Surrogate-model predictions

| formula | theory | remark | work of separation per unit area [J/m²] |
|---|---|---|---|
| P-3m1 CaMg2As2(0001) on F-43m InP(111)A | ML-estimated r2SCAN+rVV10 | - | 1.13 |
| Fm-3m Rh(110) on P4/mmm Ca3BN3(110) | ML-estimated r2SCAN+rVV10 | this method failed a lab check: work of separation | 2.08 |
| orthorhombic ruthenium diarsenide (001) with an orthorhombic scandium monosilicide (010) overlayer | ML-estimated r2SCAN+rVV10 | this method failed a lab check: work of separation | 2.55 |
| orthorhombic Zr2Se(010) with a trigonal IrGe4(0001) overlayer | ML-estimated r2SCAN+rVV10 | - | 2.82 |
| I4/mmm In(001) on I-42d CdSnP2(110) | ML-estimated r2SCAN+rVV10 | this method failed a lab check: work of separation | 0.88 |
| cubic yttrium dihydride (111) with an oP10-CrB4(001) overlayer | ML-estimated r2SCAN+rVV10 | - | 2.42 |
| orthorhombic lanthanum indate (001) with a cubic erbium antimonide (100) overlayer | ML-estimated r2SCAN+rVV10 | this method failed a lab check: work of separation | 1.26 |
| tetragonal hafnium oxide (001) with a cubic calcium(100) overlayer | ML-estimated r2SCAN+rVV10 | this method failed a lab check: work of separation | 1.36 |